Estimates for ideal, clean interfaces

Q: What does surrogate r²SCAN+rVV10 give for rhombohedral Bi(01-12) grown on C15 MgCu2(110)?
A: The work of separation is 1.75 J/m².

Q: What does surrogate r²SCAN+rVV10 give for tetragonal Zr2Si(101) grown on TiO2(112) (I4_1/amd) (remark: this method failed a lab check: work of separation)?
A: The work of separation is 2.22 J/m².

Q: What does surrogate r²SCAN+rVV10 give for Fm-3m DyH2(110) on P21/c TaON(100) (remark: this method failed a lab check: work of separation)?
A: The work of separation is 1.73 J/m².

Task: estimate the surrogate r²SCAN+rVV10 result for fcc Pd(100) grown on cubic HfN(100).
Answer: work of separation 3.79 J/m²

Task: estimate the surrogate r²SCAN+rVV10 result for CsCl-type NdCd(100) grown on tetragonal InGaSb2(100) [zincblende (110)] (remark: this method failed a lab check: work of separation).
Answer: work of separation 2.05 J/m²

Task: estimate the surrogate r²SCAN+rVV10 result for P4/nmm BiOBr(001) on Cmcm Sr3Sn2O7(100).
Answer: work of separation 0.42 J/m²

Q: What does surrogate r²SCAN+rVV10 give for cubic HfN(100) grown on hexagonal ScAl3C3(10-10) (remark: this method failed a lab check: work of separation)?
A: The work of separation is 1.92 J/m².

Q: What does surrogate r²SCAN+rVV10 give for tetragonal CuAu(110) grown on tetragonal CuInSe2(101) (remark: this method failed a lab check: work of separation)?
A: The work of separation is 1.22 J/m².

Task: estimate the surrogate r²SCAN+rVV10 result for cubic ZrIr3(110) grown on tetragonal ZnF2(110) (remark: this method failed a lab check: work of separation).
Answer: work of separation 1.69 J/m²

Q: What does surrogate r²SCAN+rVV10 give for trigonal Ni2In3(0001) grown on cubic Xe(100) (remark: this method failed a lab check: work of separation)?
A: The work of separation is 0.18 J/m².

Task: estimate the surrogate r²SCAN+rVV10 result for monoclinic Pt3Si(110) grown on bcc Nb(111).
Answer: work of separation 4.85 J/m²

Q: What does surrogate r²SCAN+rVV10 give for a film of La(001) on RuO2(110) (remark: this method has passed no lab check, and failed one on pairs that react)?
A: The work of separation is 4.85 J/m².

Q: What does surrogate r²SCAN+rVV10 give for hexagonal LaGa2(0001) grown on cubic CoSi2(110)?
A: The work of separation is 3.03 J/m².

Task: estimate the surrogate r²SCAN+rVV10 result for Ce(111) on La2O3(0001) (A-type sesquioxide structure) (remark: this method failed a lab check: a work of adhesion's change between two substrates).
Answer: work of separation 1.28 J/m²

Q: What does surrogate r²SCAN+rVV10 give for hexagonal YB2(10-10) grown on CsCl-type PrCd(110)?
A: The work of separation is 3.11 J/m².

Task: estimate the surrogate r²SCAN+rVV10 result for P4/mbm YB4(100) on Im-3m Ta(110).
Answer: work of separation 3.15 J/m²

Task: estimate the surrogate r²SCAN+rVV10 result for Fm-3m VN(100) on Pm-3m LaPd3(111).
Answer: work of separation 1.84 J/m²

Q: What does surrogate r²SCAN+rVV10 give for trigonal Ni2In3(0001) grown on rhombohedral KDyS2(10-11) (remark: this method failed a lab check: work of separation)?
A: The work of separation is 0.74 J/m².

Q: What does surrogate r²SCAN+rVV10 give for CrB-type NiB(010) grown on AlB2-type YSi2(10-11)?
A: The work of separation is 2.07 J/m².

Task: estimate the surrogate r²SCAN+rVV10 result for tetragonal HfH2(101) grown on hexagonal AlB2(10-11).
Answer: work of separation 2.88 J/m²

Q: What does surrogate r²SCAN+rVV10 give for P63/mcm Hf5Si3(10-10) on P6/mmm TiB2(0001)?
A: The work of separation is 5.54 J/m².

Task: estimate the surrogate r²SCAN+rVV10 result for hexagonal Pd2Si(10-10) grown on scheelite CaWO4(101) (remark: this method failed a lab check: work of separation).
Answer: work of separation 0.71 J/m²

Task: estimate the surrogate r²SCAN+rVV10 result for Fd-3m NdPt2(110) on P63/mcm Hf5Ge3(10-10).
Answer: work of separation 4.29 J/m²

Task: estimate the surrogate r²SCAN+rVV10 result for bcc Mo(100) grown on wolframite InNbO4(11-1) (remark: this method failed a lab check: work of separation).
Answer: work of separation 2.58 J/m²